Machine-learned estimates follow: all values approximate what the named method would give, and none is a calculation or measurement. Some random noise has been added.

We consider CuZn(110) in contact with Zr-terminated Zr₂SnC(0001) across an interface containing 3/4 ML of hydrogen (remark: this method has passed no lab check, and failed one on pairs that react), for which the surrogate r²SCAN+rVV10 work of separation after relaxation is about 1.88 J m⁻².
As for a complex of one vacancy and one Se and two C on adjoining lattice sites in germanium, the total binding energy (fully separated minus clustered, neutral charge states throughout) with surrogate HSE comes out at 2.5 eV.
The value we adopt for the surrogate HSE pair binding energy for neutral defects (> 0 is attractive) of substitutional C neighboring substitutional Mo (C_Si–Mo_Si) in Si (silicon) is about 0.91 eV.
System: Co on Ge's site next to Fe on Si's site in zinc-blende SiGe (F-43m, an ordered alloy); functional: surrogate HSE; pair binding energy for neutral defects (positive means attraction): 0.8 eV.
The surrogate r²SCAN+rVV10 result for the interfacial work of separation (both surfaces relaxed, impurity retained by the one that binds it more strongly) of the Cu(001)/Sr-terminated SrMoO₃(001) junction incorporating 1.4e15 nitrogen atoms per square centimetre (remark: this method has passed no lab check, and failed one on pairs that react) is 0.4 J m⁻².
The short answer is that the surrogate HSE binding energy (energy released when two neutral defects form a neutral pair) for the nearest-neighbour pair of sulfur at a site normally held by Mo and a single silver adatom in 1L-MoTe₂ is 1.66 eV.
The surrogate HSE data give the pairing energy for neutral defects (> 0 is attractive) for the Ruᵢ-Mg_B complex in cubic AsB as 2.8 eV.
Surrogate HSE puts the binding energy (neutral pair from neutral constituents, positive if bound) for the Pt–Pt complex (Pt_Zr–Pt_Hf) in ordered Hf0.5Zr0.5O2 (Pc, ordered alloy phase) at 0.8 eV.
The table lists the surrogate r²SCAN segregation energy for an extra platinum atom between lattice sites placed at the Yb-on-Si(111) interface (remark: an idealized interface) as -3.43 eV.
Within surrogate r²SCAN, the work of separation after relaxation for a film of Ag(111) on MgAl₂O₄(001) with zirconium impurities at 8.4e14 cm⁻² at the interface (remark: not checked against measurements) comes to about 1.2 J m⁻².
Using surrogate HSE, we find that the Eb (neutral defects, energy cost of separating the pair) for Ag on Ga's site next to interstitial Zn in CuAu-I ordered InGaAs2 (P-4m2, an ordered alloy) is 2.46 eV.
Evaluating the pair binding energy (neutral defects, energy released on pairing) for the beryllium-selenium pair (BeTi–SeO) in rutile TiO$_{2}$ with surrogate HSE gives about 2.4 eV.
In the case of Mg on Al's site next to interstitial Hf in wurtzite AlN (P63mc), the binding energy Eb (neutral pair from neutral constituents, positive = bound) from surrogate HSE is 5.7 eV.
For the Eb for neutral pair from neutral constituents (positive if bound) of arsenic replacing oxygen neighboring an interstitial vanadium atom in hexagonal lanthanum(III) oxide, surrogate HSE yields about 4.1 eV.
